However they are worded, all statements below give machine-learned estimates of the named method's results, not calculations or measurements. Some random noise has been added.

As for an overlayer of Ba(110) on TiC(110) (rock salt structure) with a sheet density of 9.5e14 N atoms per cm² at the buried interface (remark: not checked against measurements), the relaxed film-substrate work of separation with ML-estimated r2SCAN comes out at 2.39 J/m2.
The ML-estimated r2SCAN value of the relaxed film-substrate work of separation for In(101) on C40-type TaSi2(11-21) with C at 1 monolayer coverage trapped beneath the film (remark: not checked against measurements) is 1.2 J/m².
ML-estimated r2SCAN predicts the dopant segregation energy (positive if the dopant prefers the semiconductor interior to every interface site) for Zn at an interstitial site at the Zn (hcp)/Si(001) interface (remark: an idealized interface) to be -1.8 eV.
In this work, the attachment energy (one extra neutral interstitial joining a neutral cluster, positive if bound) for germanium containing one Cl atom in an interstitial position attached to a single N3V defect at the ML-estimated HSE06 level is about 4.29 eV.
With ML-estimated HSE06, the association energy (energy released on pairing, with all species neutral) for interstitial Cu with one N atom in an interstitial position as its nearest neighbour in HfZrO4 (Pc) is 3.7 eV.
The short answer is that the ML-estimated r2SCAN+rVV10 relaxed work of separation (impurity left on the energetically preferred surface) for the In(101)/C49-type ZrSi2(001) boundary decorated with B at a coverage of 0.73 ML (remark: this method has passed no lab check, and failed one on pairs that react) is 1.1 J/m².
ML-estimated r2SCAN predicts the interfacial segregation energy (energy at the preferred interface site, taking the semiconductor interior as zero) for one Pd atom in an interstitial position at the Yb (fcc)/Si(001) interface (remark: an idealized interface) to be about -2.2 eV.
The ML-estimated r2SCAN result for the dopant segregation energy (best interface site relative to the semiconductor interior, negative if the interface is preferred) of substitutional N on the Ge site at the ScGe/Ge(111) interface (remark: an idealized interface) is about -2.9 eV.
Note that the ML-estimated HSE06 defect-pair binding energy (all species neutral, positive for attraction) for rhombohedral LaAlO3 with F on the O sublattice sitting right next to Mn at an interstitial site is about 0.3 eV.
The ML-estimated HSE06 prediction for the pairwise binding energy of a single Nb atom replacing La and one Nb atom in place of a host La atom in adjacent positions in the hexagonal La2O3 lattice (remark: all defects neutral) is about 0.2 eV.
Our ML-estimated HSE06 estimate of the pairwise binding energy for a single S interstitial with Co on a host lattice site as its nearest neighbour in Si (Fd-3m) (remark: all defects neutral) is about 1.40 eV.
Using ML-estimated HSE06, we find that the binding energy (separated minus paired, all defects neutral) for the first-neighbour pair formed by a single Si atom replacing Ge and the Zr_i defect in GeO2 (P3121) is 1.1 eV.
If you need the interface segregation energy (referenced to the dopant inside the semiconductor, negative if the best interface site attracts it) for Mg at a site normally held by Ge at the interface of Ge(110) with an overlayer of LaSi (remark: an idealized interface), ML-estimated r2SCAN gives -1.2 eV.
For a single Sr atom replacing Si paired with Co on the Si sublattice at nearest-neighbour distance in SiGe (F-43m), the binding energy (cost of moving the two defects far apart, all species neutral) expected from ML-estimated HSE06 is 1.01 eV.
In the case of the H_i defect directly beside Li occupying one Si site in SiGe, ordered as zinc blende (the real alloy is random), the defect binding energy (pair and separate parts all uncharged, positive means bound) from ML-estimated HSE06 is 2.2 eV.
